Learned estimates of DFT results for real and hypothetical materials:

* orthorhombic K2PdSe2 (potassium palladium selenide) [Immm]: ML-r2SCAN static k value 9
* GaAs/Al0.5Ga0.5As0.9375Sb0.0625 interface on a (001) GaAs substrate: ML-HSE06 + SOC (remark: this method failed a lab check) VBO (first layer − the second layer) 0.2 eV
* tetragonal AcAgTe2 (actinium silver telluride) [P-421m]: ML-r2SCAN+rVV10 bulk elastic modulus 41 GPa
* film of Pt3Sn(111) on V-terminated aluminium diboride-structured VB2(0001): ML-r2SCAN+rVV10 (remark: this method failed a lab check) reversible work per unit area to separate the interface into two free surfaces 4.9 J/m²
* a-Zn12Si34Te54: ML-r2SCAN (remark: a learned potential made the glass) low-frequency dielectric constant 12
* tetragonal KCoGe6 (potassium cobalt germanide) [P4/mmm], (201) facet: ML-PBEsol E_vac − EF 3.8 eV
* amorphous 53.8Y2O3·46.2SrO: ML-r2SCAN+rVV10 (remark: a learned potential made the glass) elastic modulus 85 GPa
* ThTiSi3 [I4mm]: ML-r2SCAN (remark: without LO-TO splitting) highest Γ-point phonon frequency 400 cm^-1
* tetragonal Na2ZnNiO4 (sodium zinc nickel oxide) [P4122]: ML-r2SCAN (remark: without LO-TO splitting) highest Γ-point phonon frequency 618 cm^-1
* orthorhombic Be3WN4 (beryllium tungsten nitride) [Pmn21], Ti on the Be site: an ML model of the study of a defect (r2SCAN, against HSE06's band edges) (remark: further charges may be stable) energy of formation of the defect with the Fermi energy at the gap centre, in the growth limit that favours it 1.5 eV
* triclinic Hf-Cr-Cu compound HfCrCu2 [P1]: ML-r2SCAN formation enthalpy 0.0 eV/atom
* tetragonal Mg2MnCr3O8 (magnesium manganese chromium oxide) [I41/amd], (101) facet: ML-r2SCAN+rVV10 ionization potential 3.8 eV
* a-Ga0.8Ta0.2O1.7 on top of Si: ML-r2SCAN with hybrid band edges (remark: a learned potential made the glass; this method failed a lab check) ΔEc (insulator relative to the semiconductor) 0.1 eV
* tetragonal AgCd3Te4 (silver cadmium telluride) [I-42m]: ML-r2SCAN+rVV10 estimated band gap 0.0 eV
* amorphous SiO2/HfO2 with a mixed-oxide dipole layer (75% Ta, 25% Rb): ML-r2SCAN (remark: a learned potential made the glass; this method failed a lab check; the HfO2 is largely crystalline) ΔVth -0.81 V
* CsC4O3SF9 [P3]: ML-HSE06 estimated band gap 7.6 eV
* tetragonal Mg-Ag-Ti compound MgAgTi2 [I-4m2]: ML-r2SCAN estimated band gap 0.0 eV
* hexagonal NaBaInTeO6 [P-6c2], (11-20) facet, from the bulk band edges: ML-r2SCAN ionization potential 6.8 eV
* rhombohedral Ga2O3 (gallium oxide) [R-3c], Mg on the Ga site: ML-r2SCAN with HSE06 band edges (remark: further charges may be stable) (0/−) CTL above the VBM 1.0 eV
* trigonal PdMoF6 (palladium molybdenum fluoride) [P312]: ML-r2SCAN+U (remark: without LO-TO splitting) highest Γ-point phonon frequency 610 cm^-1
* CaAs2O6 [Pnma], (210) surface: ML-r2SCAN ionization potential 7.3 eV
* amorphous W88Se12 oxide: ML-r2SCAN+rVV10 (remark: a learned potential made the glass) material density 5.3 g/cc
* PtSn deposited on c-BN(001): ML-r2SCAN with HSE06 band edges (remark: this method failed a lab check) n-type barrier height 3.4 eV
* hexagonal Ca-Mg-Ni-Ga compound Ca2Mg3Ni2Ga [P63/mmc]: ML-r2SCAN Drude plasma energy ħΩ_p 3.7 eV